Properties predicted by machine learning for possibly hypothetical materials:

| crystal | space group | theory | G [GPa] |
|---|---|---|---|
| ZnPtS2 | P42/mmc | ML-r2SCAN+rVV10 | 27.2 |
| SiScF7 | I4/m | ML-r2SCAN+U | 48.5 |
| Gd3Dy4Al5O18 | R3m | ML-DFT (r2SCAN) | 112 |
| Ti9Nb8Zn14Ni7Mo | Fm-3m | ML-DFT (r2SCAN) | 69 |
| PrIn3Ge2Mo2C7 | P31m | ML-r2SCAN+rVV10 | 63 |
| Rb2Zn(SO4)2·6H2O | P21/c | ML-DFT (r2SCAN) | 10.1 |
| Bi3RbS6 | Pmc21 | ML-r2SCAN+rVV10 | 16.3 |
| Co3BaO8 | C2/m | ML-r2SCAN+U+rVV10 | 38.9 |